At the ML-r2SCAN+rVV10 with HSE06 band edges level, α-AlAsO₄ (01-12) covered by cubic BeS (110) shows a valence band offset of BeS with respect to AlAsO₄ of 2.43 eV.

At the ML-r2SCAN+rVV10 with HSE06 band edges level, orthorhombic Ag₂SeO₄ (011) covered by rhombohedral YOF (0001) shows a valence band offset of YOF with respect to Ag₂SeO₄ of -0.48 eV.

According to ML-r2SCAN+rVV10 with HSE06 band edges, tetragonal AgIn₅Se₈ (001) covered by trigonal La₂O₂S (01-11) has a valence band offset of La₂O₂S with respect to AgIn₅Se₈ of -0.12 eV.

At the ML-r2SCAN+rVV10 with HSE06 band edges level, orthorhombic La₃TaO₇ (100) covered by hexagonal CdSe (11-20) shows a valence band offset of CdSe with respect to La₃TaO₇ of 0.94 eV.

At the ML-r2SCAN+rVV10 with HSE06 band edges level, trigonal Mg₃Nb₆O₁₁ (10-10) covered by MoSi2-type OsAl₂ (101) shows a valence band offset of OsAl₂ with respect to Mg₃Nb₆O₁₁ of 0.49 eV.

According to ML-r2SCAN+rVV10 with HSE06 band edges, orthorhombic Bi₂SiO₅ (100) covered by tetragonal CuGaSe₂ (103) has a valence band offset of CuGaSe₂ with respect to Bi₂SiO₅ of 2.59 eV.

At the ML-r2SCAN+rVV10 with HSE06 band edges level, Fd-3m Si(110) on I4/mmm SrO2(001) shows a valence band offset of Si with respect to SrO₂ of 0.97 eV.

According to ML-r2SCAN+rVV10 with HSE06 band edges, cubic ZrOS (100) covered by rhombohedral Bi₂Te₃ (0001) has a valence band offset of Bi₂Te₃ with respect to ZrOS of 0.53 eV.

According to ML-r2SCAN+rVV10 with HSE06 band edges, Cmc21 Si2N2O(100) on R-3c AlF3(0001) has a valence band offset of Si₂N₂O with respect to AlF₃ of 3.90 eV.

According to ML-r2SCAN+rVV10 with HSE06 band edges, P4/nmm BaZrN2(001) on R-3m KErS2(10-14) (remark: 4f levels left out) has a valence band offset of BaZrN₂ with respect to KErS₂ of 0.58 eV.

According to ML-r2SCAN+rVV10 with HSE06 band edges, cubic La₂O₃ (110) covered by sulvanite-type Cu₃VSe₄ (110) has a valence band offset of Cu₃VSe₄ with respect to La₂O₃ of 1.61 eV.

According to ML-r2SCAN+rVV10 with HSE06 band edges, rhombohedral CaCN₂ (01-12) covered by rhombohedral Sr₂NBr (10-11) has a valence band offset of Sr₂NBr with respect to CaCN₂ of 1.42 eV.

According to ML-r2SCAN+rVV10 with HSE06 band edges, zircon-type HfSiO₄ (101) covered by cubic Cu₃NbS₄ (110) has a valence band offset of Cu₃NbS₄ with respect to HfSiO₄ of 2.16 eV.

According to ML-r2SCAN+rVV10 with HSE06 band edges, P-3m1 MgO2H2(0001) on F-43m GaAs(111)A, fit 2 has a valence band offset of MgO₂H₂ with respect to GaAs of -2.96 eV.

According to ML-r2SCAN+rVV10 with HSE06 band edges, Pnma SrCaSn(100) on I4/mmm Ba2PbO4(110) has a valence band offset of SrCaSn with respect to Ba₂PbO₄ of 2.31 eV.

According to ML-r2SCAN+rVV10 with HSE06 band edges, cubic BaSnO₃ (100) covered by zircon-type ZrSiO₄ (110), lattice match 2 has a valence band offset of ZrSiO₄ with respect to BaSnO₃ of -0.87 eV.

According to ML-r2SCAN+rVV10 with HSE06 band edges, rhombohedral Bi₂Se₃ (0001) covered by monoclinic Ta₂O₅ (100) has a valence band offset of Ta₂O₅ with respect to Bi₂Se₃ of -2.78 eV.

According to ML-r2SCAN+rVV10 with HSE06 band edges, kesterite Cu₂ZnSnS₄ (001) covered by ε-GaSe (0001), lattice match 2 has a valence band offset of GaSe with respect to Cu₂ZnSnS₄ of -0.54 eV.

At the ML-r2SCAN+rVV10 with HSE06 band edges level, cubic Cu₃VS₄ (110) covered by hexagonal CdSe (10-10) shows a valence band offset of CdSe with respect to Cu₃VS₄ of -0.47 eV.

According to ML-r2SCAN+rVV10 with HSE06 band edges, R-3m KTbS2(0001) on Fm-3m HfO2(111) (remark: 4f levels left out) has a valence band offset of KTbS₂ with respect to HfO₂ of 4.89 eV.

According to ML-r2SCAN+rVV10 with HSE06 band edges, R-3m KSmS2(10-11) on Fm-3m CaF2(111) (remark: 4f levels left out) has a valence band offset of KSmS₂ with respect to CaF₂ of 4.43 eV.

At the ML-r2SCAN+rVV10 with HSE06 band edges level, Pnnm PtO2(100) on P-4m2 Ga2AsP(112) [zincblende (110)] shows a valence band offset of PtO₂ with respect to Ga₂AsP of -0.70 eV.

According to ML-r2SCAN+rVV10 with HSE06 band edges, R-3m MgCN2(01-12) on P-4m2 InGaAs2(100) [zincblende (110)] has a valence band offset of MgCN₂ with respect to InGaAs₂ of -1.97 eV.

According to ML-r2SCAN+rVV10 with HSE06 band edges, Pbca HfO2(001) on Cm AlGa3N4(010) [wurtzite (11-20)] has a valence band offset of HfO₂ with respect to AlGa₃N₄ of -1.61 eV.

At the ML-r2SCAN+rVV10 with HSE06 band edges level, R-3m Ca2PI(10-14) on P41212 SiO2(001) shows a valence band offset of Ca₂PI with respect to SiO₂ of 4.14 eV.

According to ML-r2SCAN+rVV10 with HSE06 band edges, hexagonal CdS (10-10) covered by tetragonal BaZrN₂ (001) has a valence band offset of BaZrN₂ with respect to CdS of 1.12 eV.

At the ML-r2SCAN+rVV10 with HSE06 band edges level, Cmc21 SrBi2Ta2O9(100) on P63mc CdSe(11-20) shows a valence band offset of SrBi₂Ta₂O₉ with respect to CdSe of -1.83 eV.

According to ML-r2SCAN+rVV10 with HSE06 band edges, cubic BaSnO₃ (110) covered by tetragonal AgAlSe₂ (103) has a valence band offset of AgAlSe₂ with respect to BaSnO₃ of 2.22 eV.

According to ML-r2SCAN+rVV10 with HSE06 band edges, F-43m InAs(110) on R-3m Ba3As2O8(01-12) has a valence band offset of InAs with respect to Ba₃As₂O₈ of 3.41 eV.

According to ML-r2SCAN+rVV10 with HSE06 band edges, tetragonal FeGa₃ (001) covered by orthorhombic Y₃TaO₇ (010), lattice match 3 has a valence band offset of Y₃TaO₇ with respect to FeGa₃ of -2.97 eV.

According to ML-r2SCAN+rVV10 with HSE06 band edges, trigonal SiO₂ (10-10) covered by fluorite-type HgF₂ (110), lattice match 2 has a valence band offset of HgF₂ with respect to SiO₂ of 0.03 eV.

At the ML-r2SCAN+rVV10 with HSE06 band edges level, cubic AlP (110) covered by trigonal CaI₂ (0001) shows a valence band offset of CaI₂ with respect to AlP of -0.73 eV.